Formula  Space group  System  Method  Ionization potential [eV]
triclinic Y₆OsI₁₀  P1̄, #2  (11̄1) slab, from the bulk band edges  ML-DFT-HSE06  4.27
CoB2O4  Cc  (110) surface, from the bulk band edges  ML-DFT-HSE06  7.70
monoclinic BaFeS₂  P2₁/c, #14  (001) slab, from the bulk band edges  ML-r2SCAN+rVV10  3.71
monoclinic NiNbO₃  C2/m, #12  (110) slab, from the bulk band edges  ML-DFT-HSE06  5.43